# Approximate values from a learned model

Hg0.4375Zn0.5625S–Hg0.4375Zn0.5625S0.4375Se0.4375Te0.125 heterointerface, (001) orientation, at the in-plane lattice constant of GaAs
functional: ML-HSE06+SOC
remark: this method failed a lab check
valence band lineup (Hg0.4375Zn0.5625S measured from Hg0.4375Zn0.5625S0.4375Se0.4375Te0.125): -0.6 eV

NiRhCu3 (Cmcm, no. 63)
functional: ML-r²SCAN
estimated VBM–CBM gap: 0.0 eV

amorphous As12S88
functional: ML-r2SCAN+D3
remark: a learned potential made the glass
form. energy: 0.0 eV atom⁻¹

VTa2Ti2 (Cmcm, no. 63)
functional: ML-GGA-PBEsol
formation energy per atom: 0.0 eV atom⁻¹